According to ML-r2SCAN+rVV10, bilayer BiPSe3 (remark: this method failed a lab check) has a work of separation of 0.27 J/m². According to ML-DD-RSH-CAM with spin-orbit coupling, strontium zinc iodide (Sr₂ZnI₆) [No. 162] has a predicted E_gap of 4.6 eV. At the ML-r2SCAN+rVV10 level, melt-quenched amorphous Si–B–O–N (26.6 at.% Si, 13.1 at.% B, 35.6 at.% O and 24.7 at.% N) (remark: a learned potential made the glass) shows a ΔEf of -2.0 eV atom⁻¹. According to ML-r2SCAN+rVV10, Fd-3m HfW2(111) on C2/m As2Te3(201) (remark: this method failed a lab check) has a work of separation of 3.5 J/m². According to ML-r2SCAN, strontium calcium copper arsenide (SrCa₂CuAs₅) [No. 39] has a modulus of rigidity of 29 GPa. At the ML-r2SCAN with HSE06 band edges level, VIr₃ in contact with InAs (001) (remark: this method failed a lab check) shows an Ec − EF at the interface of -0.3 eV. According to ML-r2SCAN+rVV10, the Al-terminated 211 MAX-type Ti₂AlC (0001)/Pt (111) interface (remark: this method failed a lab check) has a work of separation of 4.9 J/m². According to ML-r2SCAN+rVV10, HgNbOF₅·4H₂O [No. 4] has a compression modulus of 29 GPa. At the ML-r2SCAN level, the (100) face of cesium tin oxide (Cs₂SnO₃) [No. 36] (from the bulk band edges) shows a VBM depth below vacuum of 3.7 eV. According to an ML model of a dielectric-dependent hybrid + spin-orbit coupling, KNbO3/PbTiO3 on BaGeO3(001) (remark: this method failed a lab check) has a conduction band offset (PbTiO₃ relative to KNbO₃) of 0.5 eV. At the ML-HSE06 + spin-orbit coupling level, an In₀.₆₂₅Ga₀.₃₇₅Sb/In₀.₁₈₇₅Ga₀.₈₁₂₅As₀.₁₂₅Sb₀.₈₇₅ heterostructure grown on InAs(001) (remark: this method failed a lab check) shows a conduction band offset (In₀.₁₈₇₅Ga₀.₈₁₂₅As₀.₁₂₅Sb₀.₈₇₅ relative to In₀.₆₂₅Ga₀.₃₇₅Sb) of -0.1 eV. According to ML-r2SCAN, CaBiCrTiO₆ [No. 7] has a formation enthalpy of -2.6 eV atom⁻¹. According to ML-r2SCAN+U, nickel zinc manganese oxide (Ni₁₄ZnMnO₁₆) [No. 8] has an effective hole mass of 5 m0. According to ML-HSE06, an oxygen atom occupying a nitrogen lattice site in Zr₂N₂Se [No. 194] (remark: further charges may be stable) has a (+1/0) level relative to the valence band maximum of 1.2 eV. At the ML-r2SCAN with HSE06 band edges level, HfNi2Si2 on Si(001) (remark: this method failed a lab check) shows an Ec − EF at the interface of 0.5 eV. At the ML-r2SCAN level, OsO₂ in contact with InGaP₂ (001) shows an interface energy per unit area of -1.6 J/m². At the ML-r2SCAN+D3 level, melt-quenched amorphous SiAsS (atomic ratio Si:As:S = 25:38:37) (remark: a learned potential made the glass) shows a formation energy E_f of -0.3 eV atom⁻¹. According to ML-r2SCAN, AlTa3N6 [P21/c] (remark: without LO-TO splitting) has a highest phonon wavenumber at q = 0 (without LO–TO splitting) of 810 1/cm. At the ML model of the study of a defect (r2SCAN, against HSE06's band edges) level, a fluorine interstitial in beryllium aluminum oxide (BeAl₂O₄) [No. 227] (remark: further charges may be stable) shows a defect formation energy (DFE) with EF at the center of the band gap, under defect-favoring growth conditions of 4.5 eV. According to ML-HSE06 with spin-orbit coupling where it matters, averaged at 300 K, over all directions, SrCdGeS₄ [No. 40] (carriers: holes) has a direction-averaged hole mass from HSE06 of 1.1 m0. According to ML-r2SCAN+rVV10 with HSE06 band edges, a germanium atom occupying a selenium lattice site in SiSe [No. 60] (defect formation energy minimized over growth conditions) (remark: further charges may be stable) has a defect formation energy E^f for a mid-gap Fermi level of 1.7 eV. At the ML-HSE06 level, BeAlPS [Pmn21] shows a predicted E_gap of 3.0 eV. According to ML-r2SCAN+rVV10, Fm-3m TiC(100) on P-3m1 SnSe2(0001) (remark: this method failed a lab check) has a work of separation of 0.6 J/m². At the ML-HSE06 level, Rb₃Tl(TeO₃)₂ [No. 25] shows a predicted E_gap of 3.4 eV. At the ML-r2SCAN0 level, RbC₄O₄N₃H₂ [No. 2] (remark: without LO-TO splitting) shows a highest phonon wavenumber at q = 0 (without LO–TO splitting) of 3445 1/cm. At the ML-r2SCAN+rVV10 with HSE06 band edges level, a film of TaN (101̄1) [P6̄m2] on Ca₃SiO (100) (remark: this method failed a lab check) shows an Ec − EF at the interface of 0.5 eV. According to ML-r2SCAN+rVV10, the MoP (101̄0)/ZnTe (100) interface (remark: this method failed a lab check) has a work of separation of 0.8 J/m². According to ML-r2SCAN with hybrid band edges, amorphous Sr0.8La0.2O0.8N0.2 on 4H-SiC (remark: a learned potential made the glass; this method failed a lab check) has a conduction-edge offset (Sr₀.₈La₀.₂O₀.₈N₀.₂ relative to 4H-SiC) of -0.9 eV. At the ML-r2SCAN level, Hf3Ti5Al8Pd12 [Pm-3m] shows a predicted E_gap of 0.0 eV. According to ML-r2SCAN+rVV10, HfBi [Fm-3m] has a Drude plasma frequency of 5.6 eV. According to ML-r2SCAN, CuSi₃C₄ [No. 42] has a Drude plasma frequency of 3.6 eV. According to ML-r2SCAN+rVV10, TiAsTe₄ [No. 12] has a predicted E_gap of 0.0 eV.